# Properties predicted by machine learning for real and hypothetical materials (not simulated directly)

Calculations on PbSnSe5 (P222) with ML-HSE06 hybrid DFT yield a double refraction of 0.287.

Calculations on Bi4Cu2Sr3 (C2/m) with ML-r²SCAN+rVV10 yield a bulk modulus of elasticity of 38 GPa.